# Predictions of a model fitted to DFT for materials that may not exist

[ML-r2SCAN+rVV10] NaCuAg2S2 (Cmme), at 300 K: lattice contribution to the thermal conductivity with 100 nm grains = 0.72 W m-1 K-1
[ML-r2SCAN+U] Sr8Ni2Ga2O13 (C2/m, #12), at a temperature of 300 K: lattice contribution to the thermal conductivity with 100 nm grains = 1.94 W m-1 K-1
[ML-r2SCAN] Cs2La2Hf2TiO10 (P-1), at 300 K: lattice contribution to the thermal conductivity with 100 nm grains = 2.05 W m-1 K-1
[ML-r2SCAN] K4V2O5S2 (C2/m, #12), at a temperature of 300 K: lattice contribution to the thermal conductivity with 100 nm grains = 0.90 W m-1 K-1
[ML-r2SCAN] Ca2CdTeO6 (P21/c, #14), at a temperature of 300 K: lattice contribution to the thermal conductivity with 100 nm grains = 2.14 W m-1 K-1
[ML-r2SCAN] SrCaV2O7 (P-1, #2), at a temperature of 300 K: lattice contribution to the thermal conductivity with 100 nm grains = 1.38 W m-1 K-1
[ML-r2SCAN+U] CeMnO4 (I41/amd, #141), at a temperature of 300 K: lattice contribution to the thermal conductivity with 100 nm grains = 7.2 W m-1 K-1
[ML-r2SCAN] La2MgZrO6 (R3, #146), at a temperature of 300 K: lattice contribution to the thermal conductivity with 100 nm grains = 2.16 W m-1 K-1
[ML-r2SCAN+rVV10] K2AgP (Cmcm, #63), at a temperature of 300 K: lattice contribution to the thermal conductivity with 100 nm grains = 1.49 W m-1 K-1
[ML-r2SCAN] AsOCl (I212121, #24), at a temperature of 300 K: lattice contribution to the thermal conductivity with 100 nm grains = 1.19 W m-1 K-1
[ML-r2SCAN] SmAcBe2O5 (C2, #5), at a temperature of 300 K: lattice contribution to the thermal conductivity with 100 nm grains = 2.15 W m-1 K-1
[ML-r2SCAN+rVV10] CuHgSeI (Pna21, #33), at a temperature of 300 K: lattice contribution to the thermal conductivity with 100 nm grains = 0.417 W m-1 K-1
[ML-r2SCAN] LiNdZrO4 (Pbcn, #60), at a temperature of 300 K: lattice contribution to the thermal conductivity with 100 nm grains = 2.76 W m-1 K-1
[ML-r2SCAN] Ce3SiO8 (P-43m, #215), at a temperature of 300 K: lattice contribution to the thermal conductivity with 100 nm grains = 3.08 W m-1 K-1
[ML-r2SCAN+U] Sr2YFeO5 (Cmc21), at 300 K: lattice contribution to the thermal conductivity with 100 nm grains = 2.84 W m-1 K-1
[ML-r2SCAN+rVV10] Ba3CaDySn3S10 (R32, #155), at a temperature of 300 K: lattice contribution to the thermal conductivity with 100 nm grains = 0.64 W m-1 K-1
[ML-r2SCAN] Sr2YSbO6 (P21/c), at 300 K: lattice contribution to the thermal conductivity with 100 nm grains = 2.57 W m-1 K-1
[ML-r2SCAN] alpha-Cu(IO3)2, at a temperature of 300 K: lattice contribution to the thermal conductivity with 100 nm grains = 1.35 W m-1 K-1
[ML-r2SCAN] GdAgCr2O8 (I-4, #82), at a temperature of 300 K: lattice contribution to the thermal conductivity with 100 nm grains = 1.76 W m-1 K-1
[ML-r2SCAN] Cd2TiSiAs4 (I-4), at 300 K: lattice contribution to the thermal conductivity with 100 nm grains = 2.32 W m-1 K-1
[ML-r2SCAN] LiCo5S8 (F-43m, #216), at a temperature of 300 K: lattice contribution to the thermal conductivity with 100 nm grains = 8.2 W m-1 K-1
[ML-r2SCAN+rVV10] InS2 (P-3m1, #164), at a temperature of 300 K: lattice contribution to the thermal conductivity with 100 nm grains = 3.52 W m-1 K-1
[ML-r2SCAN+rVV10] CaGe4Te5 (Immm, #71), at a temperature of 300 K: lattice contribution to the thermal conductivity with 100 nm grains = 1.31 W m-1 K-1
[ML-r2SCAN] Sr2ZnCuF8 (I4/mcm, #140), at a temperature of 300 K: lattice contribution to the thermal conductivity with 100 nm grains = 1.48 W m-1 K-1
[ML-r2SCAN] Mn2BiNbO6 (I4/m, #87), at a temperature of 300 K: lattice contribution to the thermal conductivity with 100 nm grains = 1.55 W m-1 K-1
[ML-r2SCAN+U] Rb2TiMn10O14F8 (P21/c), at 300 K: lattice contribution to the thermal conductivity with 100 nm grains = 2.22 W m-1 K-1
[ML-r2SCAN] SrGeOS (Pbcm, #57), at a temperature of 300 K: lattice contribution to the thermal conductivity with 100 nm grains = 3.34 W m-1 K-1
[ML-r2SCAN+rVV10] SrPa2S6 (P-31m), at 300 K: lattice contribution to the thermal conductivity with 100 nm grains = 1.98 W m-1 K-1
[ML-r2SCAN+U] Zn2AlV3O8 (R-3, #148), at a temperature of 300 K: lattice contribution to the thermal conductivity with 100 nm grains = 10.4 W m-1 K-1
[ML-r2SCAN] Sr2Fe2OS2F2 (I4/mmm, #139), at a temperature of 300 K: lattice contribution to the thermal conductivity with 100 nm grains = 2.42 W m-1 K-1
[ML-r2SCAN] Ba2HfZrSi4O14 (Pmn21), at 300 K: lattice contribution to the thermal conductivity with 100 nm grains = 1.40 W m-1 K-1
[ML-r2SCAN] Fe2MoO4(SeO3) (P21, #4), at a temperature of 300 K: lattice contribution to the thermal conductivity with 100 nm grains = 1.63 W m-1 K-1